Machine-learning estimates, not calculations

According to ML-HSE06, Mn substituting for Hf paired with interstitial H in polar orthorhombic HfO2 (Pca21) has an energy gain upon Mn_Hf(-1) + H_i(+1) → Mn_Hf–H_i(0) of 0.58 eV.

At the ML-HSE06 level, a complex of a Se atom occupying an As site and the As vacancy in zinc-blende GaAs shows a charge-conserving binding energy for Se_As(+1) + v_As(+1) → Se_As–v_As(+2) of -0.04 eV.

At the surrogate HSE06 level, the Cl_O-C_i pair in α-Al2O3 shows a binding energy associated with Cl_O(+1) + C_i(+1) → Cl_O–C_i(+2) of -0.21 eV.

According to surrogate HSE06, substitutional magnesium on the silicon sublattice paired with a F_i interstitial in 4H-SiC has a binding energy with the Fermi level at mid-gap of 0.91 eV.

At the ML-HSE06 level, the Si_Ga-W_Ga pair in β-Ga2O3 (C2/m) (remark: shallow levels aren't counted) shows a +4/+3 level relative to the VBM of 1.56 eV.

According to estimated HSE06, the nearest-neighbour pair of the Sn_Si substitutional defect and the Ag-on-Si substitution in silicon has an energy lowering upon pairing, Ag_Si(+1) + Sn_Si(0) → Ag_Si–Sn_Si(+1) of 0.34 eV.

At the ML-HSE06 level, Mg on the Sn sublattice as a nearest neighbour of Ca substituting for Sn in rutile SnO2 shows a binding energy (positive if they attract) (Ca_Sn(0) + Mg_Sn(0) → Ca_Sn–Mg_Sn(0)) of 1.79 eV.

At the ML-predicted r2SCAN level, O-site Te with an adjacent O vacancy with charge +2 in ZnO (P63mc) (wurtzite) shows a migration barrier of 2.02 eV.

At the estimated HSE06 level, H in interstitial configuration, q = -1 in wurtzite GaN shows a migration barrier of 1.59 eV.

According to ML-HSE06, the N_O-V_Si pair in alpha-quartz SiO2 (P3221) has a neutral binding energy of 3.3 eV.

At the ML-estimated HSE06 level, P at a site normally held by Zr with interstitial N as its nearest neighbour in Hf0.5Zr0.5O2 in hafnia's polar orthorhombic form, with Hf and Zr in alternate (001) planes shows an energy released by the reaction P_Zr(+1) + N_i(-1) → P_Zr–N_i(0) of 1.33 eV.